1. CsHTeOF4 in P21: ML-DFT-HSE06 predicted lowest direct bandgap 6.79 eV
2. TaLiK2Se4 in P-42m: ML-DFT-HSE06 predicted lowest direct bandgap 3.15 eV
3. Zr2CdNa2Se6 in Pmn21: ML-DFT-HSE06 predicted lowest direct bandgap 1.72 eV
4. TiS2O8 in R3: ML-DFT-HSE06 predicted lowest direct bandgap 3.92 eV